Values estimated by a neural network for real and hypothetical materials (not calculations)

[ML-DFT (r2SCAN)] CeFeCo in Imma, (110) surface: adsorption energy of OH by r2SCAN = -1.9 eV
[an ML model of the study of adsorption in HSE06 (starting from r²SCAN's structures)] CaSnB in P-6m2, (10-13) surface: adsorption energy of F by HSE06 = -2.2 eV
[ML-DFT (r2SCAN)] Ca₂PdZn₁₆ in R3m, rhombohedral, (112̄0)-oriented surface: adsorption energy of CH3 by r2SCAN = 0.4 eV
[an ML model of the study of adsorption in HSE06+D4 (starting from r²SCAN's structures)] Pt₅Sc₃ in Cmmm, orthorhombic, (010)-oriented surface: adsorption energy of CO by HSE06+D4 = -1.7 eV
[an ML model of the study of adsorption in HSE06+D4 (starting from r²SCAN's structures)] UYBi₂ in I4/mcm, tetragonal, (111)-oriented surface: adsorption energy of HCOO by HSE06+D4 = -3.5 eV
[ML-RPBE] V₆IrSn in Pm3̄, cubic, (201)-oriented surface: adsorption energy of O by RPBE = -2.4 eV
[ML-RPBE] NbTc in Pm3̄m, cubic, (110)-oriented surface: adsorption energy of O by RPBE = -1.7 eV
[ML-DFT (r2SCAN)] Zr₈In₃ in P1̄, triclinic, (001)-oriented surface: adsorption energy of F by r2SCAN = -2.9 eV
[an ML model of the study of adsorption in HSE06 (starting from r²SCAN's structures)] SiAs₂ in Pa3̄, cubic, (100)-oriented surface: adsorption energy of CO by HSE06 = -0.3 eV
[ML-RPBE] HfCrSb in Amm2, (100) surface: adsorption energy of CO by RPBE = -1.7 eV
[ML-DFT (r2SCAN)] Ti₂CoSi₆ in P6₂22, hexagonal, (101̄0)-oriented surface: adsorption energy of H2O by r2SCAN = -0.9 eV
[ML-RPBE] Ra2CaO3 in P-3m1, (10-11) surface: adsorption energy of H by RPBE = 0.2 eV
[an ML model of the study of adsorption in HSE06+D4 (starting from r²SCAN's structures)] Pd in Fm3̄m, cubic, (111)-oriented surface: adsorption energy of H by HSE06+D4 = -0.8 eV
[ML-RPBE] Hf₃ZnN in Cmcm, orthorhombic, (130)-oriented surface: adsorption energy of N by RPBE = -2.6 eV
[ML-DFT (r2SCAN)] Cu₉SnMo₆S₁₄ in R3̄, rhombohedral, (112̄0)-oriented surface: adsorption energy of OH by r2SCAN = -0.3 eV
[ML-RPBE] Sc₉Ru₅Pt₂Rh₂ in P3, trigonal, (0001)-oriented surface: adsorption energy of N by RPBE = -1.0 eV